Compound	Space group	Theory	Formation energy with spin-orbit coupling [eV/atom]
monoclinic Nb3CuPt4Rh10	Cm	ML-r2SCAN meta-GGA	-0.4
monoclinic Tl2CeBiSe4	P2/m	ML-r2SCAN+rVV10	-0.9
Ta3Ag6As4Ru9W2	P4/mmm	ML-r2SCAN meta-GGA	-0.2
La6NbIn2Rh5	P63/m	ML-r2SCAN meta-GGA	-0.6